# ML estimates for real and hypothetical materials (not calculations)

ordered Mg0.5Hg0.5Se0.5S0.5 in R3m, Al-on-Mg substitution; an ML model of the study of a defect (r2SCAN+rVV10, against HSE06's band edges) (remark: further charges may be stable); defect's formation energy in mid-gap, under the growth that favours it -0.10 eV
C2H3AgN4 in C2/c; ML-r2SCAN+rVV10; predicted band gap 3.43 eV
MgGa2C2 in P-3m1, neutral C-site vacancy, C-rich; ML-DFT-r2SCAN; formation energy 1.19 eV
NaF(100) (Fm-3m)/ZnSiO3(110) (C2/c) heterostructure; ML-r2SCAN+rVV10 with HSE06 band edges; valence offset (film less substrate) -1.10 eV
Rb2Y4SiTe6O16 in Pm-3; ML-DFT-r2SCAN; hole mass 7.1 m_e
Ga2Sn6Te2As2S3 in P21/m, Se-on-As substitution; ML-r2SCAN+rVV10 with HSE06 band edges (remark: further charges may be stable); transition level above valence band (+1/0) 0.44 eV
Ba0.5Ca0.5Hf0.25Sn0.75O3/KNbO3 heterojunction, coherently strained to (001)-oriented La0.5Bi0.5Al0.5Sc0.5O3; an ML model of a dielectric-dependent hybrid + SOC (remark: this method failed a lab check); hole barrier from the first layer into the second -0.53 eV
amorphous Si40Y39Ti12Mg9 oxide; ML-DFT-r2SCAN (remark: a learned potential made the glass); formation energy -3.32 eV/atom
TaW4Ge2 in P-1; ML-DFT-r2SCAN; predicted band gap 0.00 eV
Bi2(SeO3)2(SeO4) in C2/c, Br-on-O substitution; ML-r2SCAN with HSE06 band edges (remark: further charges may be stable); transition level above valence band (0/-1) 3.18 eV
Ti2Nb18Hg3Cd in P63/mmc, (0001) surface; ML-RPBE; adsorption energy of H by RPBE -0.72 eV
BaSe(100) (Fm-3m)/RbLaS2(0001) (R-3m) heterostructure; ML-r2SCAN+rVV10 with HSE06 band edges; valence offset (film less substrate) -1.51 eV
Fm-3m PbSe(110) on Fd-3m Si(110); ML-r2SCAN+rVV10 with HSE06 band edges; valence offset (film less substrate) -0.03 eV
IrSi(101) (Pnma)/TlCl(110) (Pm-3m) interface; ML-r2SCAN+rVV10 (remark: this method failed a lab check); work of separation 0.78 J/m²
Al2CdHg2Te4Se2 in Imm2; ML-r2SCAN+rVV10; shear modulus 16.1 GPa
I4/mmm Sr2ZnN2(001) on Pnma GeS(100); ML-r2SCAN+rVV10 with HSE06 band edges; valence offset (film less substrate) 0.53 eV
CaZnMn(AsO4)2(OF)·F2O in P1; ML-r2SCAN+U; formation energy -1.81 eV/atom
Sr2CdUO6 in P21/c; ML-DFT-r2SCAN; static dielectric constant 15.3
HfCu3 in Pmm2; ML-DFT-r2SCAN; shear modulus 44.4 GPa
amorphous titanium-silicon-boron (17 at.% Ti, 62 at.% Si and 21 at.% B); ML-DFT-r2SCAN (remark: a learned potential made the glass); density 4.06 g/cm³
amorphous Ge34.6Ti2.6O39.6N23.2; ML-DFT-r2SCAN (remark: a learned potential made the glass); predicted gap with tail states 2.31 eV
VCr2B4 in Immm; ML-DFT-r2SCAN; shear modulus 228 GPa
LaIn5 in Fmm2; ML-DFT-r2SCAN; resistivity at 300 K 39.2 μΩ cm
ML PtSe2/Hf(10-10); ML-r2SCAN+rVV10 with HSE06 band edges (remark: this method failed a lab check); electron barrier 1.69 eV
Hf4AgSn3As2 (0001) in R-3m; ML-DFT-r2SCAN; work function 4.35 eV
SiO2 with a La3Sc overlayer; ML-DFT-r2SCAN (remark: a learned potential made the glass; this method failed a lab check); effective work function 3.18 eV
Li8PbO6 in R-3, F-on-O substitution; ML-DFT-HSE06 (remark: further charges may be stable); transition level above valence band (+1/0) 3.32 eV
CrAsTe in P213; ML-DFT-HSE06; electronic permittivity 15.8
Y3Pd4 in R-3, (4-3-11) surface; ML-DFT-r2SCAN; surface energy 1.26 J/m2
AlTi3N2 MAX phase; ML-DFT-r2SCAN (remark: without LO-TO splitting); highest zone-center phonon 598 cm-1
Ga0.125In0.875As/Al0.1875In0.8125As heterojunction, coherently strained to (110)-oriented GaSb; ML-HSE06 + SOC (remark: this method failed a lab check); electron barrier from the first layer into the second 0.22 eV
Li4Sn3BS9 (1-12) in P-1; ML-r2SCAN+rVV10; ionization potential 5.69 eV